Estimated by a model fitted to DFT

| Formula | Space group | System | Theory | Result |
|---|---|---|---|---|
| diamond cubic Si | Fd-3m | interstitial Li next to interstitial Si | surrogate HSE06 hybrid DFT | binding energy Eb (Li_i⁺¹ + Si_i⁰ ⇌ (Li_i–Si_i)⁺¹, energy cost of separating the pair) 0.66 eV |
| alpha-SnO | No. 129 | complex of C on the Sn site and an O monovacancy | ML-HSE06 hybrid DFT | binding energy Eb (C_Sn⁰ + V_O⁺² ⇌ (C_Sn–V_O)⁺², energy cost of separating the pair) 0.94 eV |
| zinc-blende SiGe | - | complex of O on the Si site and Pt on the Si site, chemically ordered alloy | ML-estimated HSE06 hybrid DFT | binding energy Eb (O_Si⁰ + Pt_Si⁰ ⇌ (O_Si–Pt_Si)⁰, energy cost of separating the pair) 0.79 eV |
| tetragonal SrTiO3 | No. 140 | complex of Ta on the Ti site and Zn on the Ti site | ML-estimated HSE06 hybrid DFT | binding energy Eb (Ta_Ti⁺¹ + Zn_Ti⁻² ⇌ (Ta_Ti–Zn_Ti)⁻¹, energy cost of separating the pair) 0.05 eV |
| indium gallium zinc oxide InGaZnO4 | No. 10 | complex of antisite Ga on the Zn sublattice and Ti on the Zn site, chemically ordered alloy | estimated HSE06 hybrid DFT | binding energy Eb (neutral defects, energy cost of separating the pair) -0.66 eV |
| 4H-SiC | P63mc | Hf on C's site next to interstitial Cr | estimated HSE06 hybrid DFT | binding energy Eb (Hf_C⁺¹ + Cr_i⁺¹ ⇌ (Hf_C–Cr_i)⁺², energy cost of separating the pair) 0.99 eV |
| 2H-WS2 | P63/mmc | F on S's site next to Mg on W's site | ML-HSE06 hybrid DFT | binding energy Eb (F_S⁰ + Mg_W⁻² ⇌ (F_S–Mg_W)⁻², energy cost of separating the pair) 2.18 eV |
| α-quartz SiO2 | - | complex of Ag on the Si site and interstitial Fe | ML-predicted HSE06 hybrid DFT | binding energy Eb (Ag_Si⁻² + Fe_i⁺¹ ⇌ (Ag_Si–Fe_i)⁻¹, energy cost of separating the pair) 3.76 eV |
| hafnium zirconium oxide HfZrO4 | No. 7 | complex of Ta on the Hf site and Ta on the Hf site, chemically ordered alloy | surrogate HSE06 hybrid DFT | binding energy Eb (Ta_Hf⁻¹ + Ta_Hf⁰ ⇌ (Ta_Hf–Ta_Hf)⁻¹, energy cost of separating the pair) 0.28 eV |
| α-Al2O3 | R-3c | Si on O's site next to interstitial vanadium (V, which isn't a vacancy) | surrogate HSE06 hybrid DFT | binding energy Eb (Si_O⁺⁴ + vanadium_i⁺³ ⇌ (Si_O–vanadium_i)⁺⁷, energy cost of separating the pair) -2.68 eV |
| hafnium oxide HfO2 | No. 29 | complex of Lu on the Hf site and Lu on the Hf site | ML-predicted HSE06 hybrid DFT | binding energy Eb (Lu_Hf⁻¹ + Lu_Hf⁻¹ ⇌ (Lu_Hf–Lu_Hf)⁻², energy cost of separating the pair) -0.15 eV |
| CaF2 | Fm-3m | C on Ca's site next to N on F's site | ML-estimated HSE06 hybrid DFT | binding energy Eb (C_Ca⁻² + N_F⁻² ⇌ (C_Ca–N_F)⁻⁴, energy cost of separating the pair) 0.73 eV |